Machine-learning estimates (not first-principles results)

Task: estimate the ML-r2SCAN+rVV10 result for GaYSnOx glass (Ga:Y:Sn = 49:43:8) (remark: a learned potential made the glass).
Answer: Young's modulus 114 GPa

Q: What does ML-r2SCAN+rVV10 give for monolayer MoS2 on Ru(10-11)?
A: The unrelaxed work of separation is 1.9 J/m².

Q: What does ML-r2SCAN+rVV10 give for AlInN₂(010) [wurtzite (10-10)] grown on Pd₃B(010) (remark: this method failed a lab check)?
A: The work of separation is 2.6 J/m².

Task: estimate the ML-RPBE result for NbLa₃O₇(110) surface (Cmcm, No. 63).
Answer: adsorption energy of N by RPBE 1.9 eV